Ba2Na3TcCN6 (space group Pmmn), neutral N vacancy, N-rich by ML-r2SCAN meta-GGA → formation energy 2.32 eV